We used a machine-learned model to estimate what the named method would give for every value below; these are not calculations or measurements. Some random noise has been added.

In this work, the complex binding energy (sum of the two neutral formation energies minus that of the neutral pair) for the nearest-neighbour pair of Zn on the Si sublattice and a vacancy left by a missing Si atom in Si2N2O (Cmc21) at the ML-predicted HSE06 level is about 3.0 eV.
The ML-predicted HSE06 functional places the pair binding energy (neutral charge states, negative if unbound) for Li at an interstitial site paired with one Zr atom in an interstitial position at nearest-neighbour distance in Ge (Fd-3m) at 0.55 eV.
ML-predicted r2SCAN predicts the segregation energy (final minus initial energy as the dopant leaves the semiconductor interior for the best interface site) for Be substituting for Ge at the interface of Ge(001) with an overlayer of amorphous Al0.8Y0.2O1.5 (remark: an idealized interface; a learned potential made the glass) to be -2.7 eV.
Here the separation energy per unit area (after relaxation, impurity kept on the side that minimizes the energy) for NiAl(110) deposited over 11.0 H atoms per square nanometre on SrO-ended SrTiO3(001) (cubic perovskite structure) (remark: not checked against measurements) is given by ML-predicted r2SCAN as 0.4 J/m².
We consider the nearest-neighbour configuration of the Te_Ge substitutional defect and Cr at an interstitial site in germanium (remark: all defects neutral), for which the ML-predicted HSE06 pairwise binding energy is about 0.2 eV.
Property: pairing energy (isolated neutral defects minus neutral pair, positive if bound); system: a complex of Au occupying one Si site and Li on the Si sublattice at nearest-neighbour separation in SiGe (F-43m); ML-predicted HSE06 value: 0.5 eV.
For reference, the ML-predicted HSE06 binding energy (drop in energy from two distant neutral defects to one neutral pair) for a complex of a single vanadium adatom and Na substituting for Te at nearest-neighbour separation in monolayer MoTe2 is 0.5 eV.
The ML-predicted HSE06 number for the pairing energy (isolated neutral defects minus neutral pair, positive if bound) of As on the O sublattice adjacent to the Cr_i defect in Sc2O3 is 3.28 eV.
Note on the IrO2/SiGe(001) interface with P on a host lattice site (remark: an idealized interface): bulk-to-interface transfer energy (dopant energy at the best interface site minus that in the semiconductor) with ML-predicted r2SCAN is -1.4 eV.
We consider the Ga2As2V complex in Si (remark: all defects neutral), for which the ML-predicted HSE06 total cluster binding energy is 5.96 eV.
The ML-predicted r2SCAN data give the relaxed interfacial work of separation for Ir(111) on PtCoO2(01-12) (delafossite structure) with 7.2e14 Al atoms per square centimetre between them (remark: not checked against measurements) as about 2.7 J/m2.
Question: For a pair of adjacent defects in zinc-blende GaSb comprising Y occupying one Ga site and Ag at a site normally held by Ga, what is the neutral-pair binding energy (positive when the pair is more stable than its separate neutral parts) in ML-predicted HSE06? Answer: 0.72 eV.
In the case of a defect pair in rutile TiO2 with an interstitial N atom next to a single Bi atom replacing O (remark: all defects neutral), the pair binding energy from ML-predicted HSE06 is 1.3 eV.
Our ML-predicted HSE06 estimate of the pair binding strength (energy by which the neutral pair lies below its separate neutral constituents) for a pair of adjacent defects in silicon comprising a single Li interstitial and one Fe atom in place of a host Si atom is about 1.4 eV.
Evaluating the defect-pair binding energy for a single Ti atom replacing C immediately neighbouring Re on the C sublattice in diamond (remark: all defects neutral) with ML-predicted HSE06 gives 1.2 eV.
